Q: What does ML-r²SCAN give for orthorhombic intermetallic Pd2PtZn4 in Cmmm?
A: The compression modulus is 143 GPa.

Q: What does ML-r²SCAN give for rhombohedral ZnInPSe in R3m?
A: The compression modulus is 65 GPa.

Task: estimate the ML-r²SCAN result for Cr3Nb2B6 in Cmmm.
Answer: compression modulus 264 GPa

Task: estimate the ML-r²SCAN+U result for tetragonal magnesium cobalt chromium oxide Mg30CoCrO32 in P4/mmm.
Answer: compression modulus 168 GPa

Task: estimate the ML-r²SCAN+rVV10 result for trigonal AlSiS in P-3m1.
Answer: compression modulus 41.8 GPa

Task: estimate the ML-r²SCAN+rVV10 result for SrMg10Tl6Te14 in P63mc.
Answer: compression modulus 31.0 GPa

Q: What does ML-r²SCAN give for Mg3Cr2Mo3N10 in P63/mmc?
A: The compression modulus is 257 GPa.

Task: estimate the ML-r²SCAN result for trigonal lead niobium telluride PbNb6Te8 in P-3.
Answer: compression modulus 73 GPa

Task: estimate the ML-r²SCAN result for tetragonal intermetallic Sr2La3Al10Ag20 in I4/mmm.
Answer: compression modulus 83 GPa

Q: What does ML-r²SCAN+rVV10 give for orthorhombic francium silver bromide Fr2AgBr3 in Pnma?
A: The compression modulus is 15.9 GPa.

Task: estimate the ML-r²SCAN+U result for orthorhombic scandium rhodium oxide Sc3RhO in Cmcm.
Answer: compression modulus 121 GPa

Task: estimate the ML-r²SCAN result for orthorhombic Ta2Te2O11 in Pnma.
Answer: compression modulus 125 GPa